Surrogate-model predictions

We ran ML-predicted r²SCAN+rVV10 on Ca(111) on Ni2B(101) (CuAl2 structure) (remark: this method has passed no lab check, and failed one on pairs that react) and found that its work of separation is 2.89 J/m². We ran ML-predicted r²SCAN+rVV10 on the rock-salt MgO(100)/trigonal Ge2As2Te5(0001) interface and found that its work of separation is 0.33 J/m². When P6/mmm LaGa2(10-11) on P63mc ZnO(10-10) is calculated with ML-predicted r²SCAN+rVV10 (remark: this method failed a lab check: work of separation), the work of separation is 1.58 J/m². We ran ML-predicted r²SCAN+rVV10 on C2/m Ni3Sn4(100) on Pm-3m HfRu(100) and found that its work of separation is 4.18 J/m². When the rock-salt HgPo(100)/hexagonal Mo2GaC(0001) interface is calculated with ML-predicted r²SCAN+rVV10, the work of separation is 3.13 J/m². When Co(0001) on W-terminated WC(0001) (tungsten carbide structure) is calculated with ML-predicted r²SCAN+rVV10 (remark: this method has passed no lab check, and failed one on pairs that react), the work of separation is 5.42 J/m². We ran ML-predicted r²SCAN+rVV10 on the tetragonal InBi(001)/fcc Au(110) interface and found that its work of separation is 1.21 J/m². When the tetragonal TiAl3(001)/tetragonal Pd4S(110) interface is calculated with ML-predicted r²SCAN+rVV10, the work of separation is 4.58 J/m². When the cubic ZnGa2O4(110)/orthorhombic GeS(001) interface is calculated with ML-predicted r²SCAN+rVV10, the work of separation is 0.71 J/m². When the hexagonal VP(10-10)/tetragonal CdSnAs2(100) interface is calculated with ML-predicted r²SCAN+rVV10 (remark: this method failed a lab check: work of separation), the work of separation is 1.15 J/m². We ran ML-predicted r²SCAN+rVV10 on F-43m AlAs(110) on P-4m2 Ga2AsP(100) [zincblende (110)] and found that its work of separation is 2.02 J/m². When the fcc Cu(100)/cubic FeNi3(110) interface is calculated with ML-predicted r²SCAN+rVV10, the work of separation is 4.04 J/m². When the hexagonal Yb3Si5(10-11)/bcc Mo(100) interface is calculated with ML-predicted r²SCAN+rVV10, the work of separation is 4.06 J/m². We ran ML-predicted r²SCAN+rVV10 on the orthorhombic NbB(010)/fcc Au(111) interface and found that its work of separation is 3.6 J/m². We ran ML-predicted r²SCAN+rVV10 on Pb(111) on GeO2(101) (rutile structure) (remark: this method failed a lab check: a work of adhesion's change between two substrates) and found that its work of separation is 0.68 J/m². When the orthorhombic PtGe2(101)/marcasite-type CuSe2(001) interface is calculated with ML-predicted r²SCAN+rVV10, the work of separation is 1.09 J/m². When the hexagonal Zr(0001)/cubic LaRh2(100) interface is calculated with ML-predicted r²SCAN+rVV10, the work of separation is 3.89 J/m². We ran ML-predicted r²SCAN+rVV10 on the hexagonal WS2(0001)/tetragonal WO3(001) interface and found that its work of separation is 0.22 J/m². When the C15 HfMo2(111)/cubic SrTiO3(100) interface is calculated with ML-predicted r²SCAN+rVV10 (remark: this method failed a lab check: work of separation), the work of separation is 2.68 J/m². We ran ML-predicted r²SCAN+rVV10 on Fm-3m NbN(100) on R-3m PtCoO2(11-20) and found that its work of separation is 2.67 J/m². We ran ML-predicted r²SCAN+rVV10 on the CsCl-type YbIn(100)/spinel ZnCr2O4(100) interface (remark: this method failed a lab check: work of separation) and found that its work of separation is 3.09 J/m². We ran ML-predicted r²SCAN+rVV10 on Ba(110) on Ti-ended TiB2(0001) (aluminium diboride structure) (remark: this method has passed no lab check, and failed one on pairs that react) and found that its work of separation is 1.98 J/m². We ran ML-predicted r²SCAN+rVV10 on F-43m ZnTe(100) on F-43m CuI(110) and found that its work of separation is 0.2 J/m². When P-3m1 Ni2In3(10-10) on P4mm BaTiO3(110) is calculated with ML-predicted r²SCAN+rVV10 (remark: this method failed a lab check: work of separation), the work of separation is 0.91 J/m². We ran ML-predicted r²SCAN+rVV10 on the rock-salt InTe(100)/cubic HoTe(100) interface and found that its work of separation is 1.1 J/m². When P6/mmm YGa2(11-20) on Fddd RuAl2(001) is calculated with ML-predicted r²SCAN+rVV10 (remark: this method failed a lab check: work of separation), the work of separation is 2.67 J/m². We ran ML-predicted r²SCAN+rVV10 on the rhombohedral RbLuO2(10-14)/trigonal HfSe2(0001) interface and found that its work of separation is 0.48 J/m². We ran ML-predicted r²SCAN+rVV10 on the cubic LaZn(100)/orthorhombic NiSi(001) interface and found that its work of separation is 3.08 J/m². We ran ML-predicted r²SCAN+rVV10 on Pb(001) on PtSi(111) (MnP structure) (remark: this method has passed no lab check, and failed one on pairs that react) and found that its work of separation is 1.4 J/m². When the hexagonal Zr5Al3C(10-10)/C49 ZrSi2(021) interface is calculated with ML-predicted r²SCAN+rVV10, the work of separation is 3.02 J/m². We ran ML-predicted r²SCAN+rVV10 on Pa-3 RuTe2(100) on Fm-3m MgO(100) and found that its work of separation is 0.41 J/m². We ran ML-predicted r²SCAN+rVV10 on the orthorhombic FeB(210)/cubic ScSb(100) interface and found that its work of separation is 1.97 J/m².